Task: estimate the ML-r²SCAN result for Mn2FeO3 (C2/m).
Answer: isotropic average of the lattice thermal conductivity tensor at 300 K without isotopic disorder (phonon Boltzmann equation, r2SCAN meta-GGA) 7.8 W/(m K)

Task: estimate the ML-r2SCAN+U result for cubic Cr2Al3Sc3O12 (Ia-3d, No. 230) (at 300 K).
Answer: κL (isotopically pure) 4.5 W/(m K)

Task: estimate the ML-r²SCAN result for MgBe3Se4 (P-43m) (at 300 K).
Answer: κL (isotopically pure) 31.5 W/(m K)

Q: What does ML-r²SCAN give for monoclinic SnMgLa2O6 (P21/c, No. 14) (at 300 K)?
A: The κL (isotopically pure) is 4.5 W/(m K).

Task: estimate the ML-r2SCAN+rVV10 result for trigonal Hg3Mg21As16 (P-3m1, No. 164) (at 300 K).
Answer: κL (isotopically pure) 0.87 W/(m K)

Task: estimate the ML-r2SCAN+rVV10 result for Cd2ZnSe3 (Cc).
Answer: isotropic average of the lattice thermal conductivity tensor at 300 K without isotopic disorder (phonon Boltzmann equation, r2SCAN meta-GGA) 4.3 W/(m K)

Q: What does ML-r2SCAN+rVV10 give for tetragonal CdAg2GeTe4 (I-4, No. 82) (temperature: 300)?
A: The isotropic average of the lattice thermal conductivity tensor at 300 K without isotopic disorder (phonon Boltzmann equation, r2SCAN meta-GGA) is 0.79 W/(m K).

Q: What does ML-r2SCAN+rVV10 give for cubic GaAl3Dy3Sm9S24 (F-43m, No. 216)?
A: The isotropic average of the lattice thermal conductivity tensor at 300 K without isotopic disorder (phonon Boltzmann equation, r2SCAN meta-GGA) is 1.34 W/(m K).